Compound	Symmetry	Functional	Result
monoclinic Ce3Zn2CdP3N3	Pm, #6	ML-r²SCAN	distance to the next valence band 0.039 eV
interface between Ta(110) and X1 oxyorthosilicate-type La2SiO5(100)	-	ML-r²SCAN+rVV10	spacing 2.06 Å
monoclinic Al8Cr7Se20	C2/m, #12	ML-r²SCAN+rVV10	colour CIELAB (L*) 56.4
hexagonal Y3AgAl3Ge2	P-62m, #189	ML-r²SCAN	unscreened plasma energy of free electrons 3.33 eV